# Neural-network predictions for known or invented materials

* Ti5Si2C2N6 [R-3m, #166], (10-11) slab: ML-r2SCAN surface energy 2.40 J/m2
* In2NiIrPd9 [R-3m]: ML-r2SCAN bulk modulus B_0 174 GPa
* Ni2GaGe2 [P3m1, #156]: ML-r2SCAN elastic shear modulus 53 GPa
* Sc3Al13O24 [C2, #5]: ML-r2SCAN hole effective mass m_p* 7.2 m_0